Neural-network predictions for known or invented materials (not simulated directly)

Within ML-r2SCAN, melt-quenched amorphous Sb-S-Se (35 at.% S and 25 at.% Se, balance Sb) (remark: a learned potential made the glass) is found to have a static dielectric constant of 25.
A (001)-oriented surface of Mo2Ti2Sr3HO11 (C2/m, #12) (from the bulk band edges) was studied in ML-r2SCAN+U, where its ionization energy equals 3.6 eV.
GaSe monolayer/HfSiS was studied in ML-r2SCAN+rVV10 with HSE06 band edges (remark: this method failed a lab check), where its electron barrier equals 1.4 eV.
Ag3Ni2Cu6V9Mn10 (P-31m, #162) was studied in ML-r2SCAN, where its plasma frequency equals 2.4 eV.
Within an ML model of a learned potential, melt-quenched amorphous Te-Si (24 at.% Si, balance Te) is found to have a density of 4.6 g/cm³.
Within ML-r2SCAN0, Cd2SiSeO6 (Cm, #8) is found to have a static dielectric constant of 9.
CuZn2GaTe4 (I-42m) was studied in ML-HSEsol (remark: without LO-TO splitting), where its highest zone-center phonon equals 213 cm⁻¹.
A (010)-oriented surface of Zn2Mg2Te3Se (Cm, #8) was studied in ML-r2SCAN+rVV10, where its ionization energy equals 5.9 eV.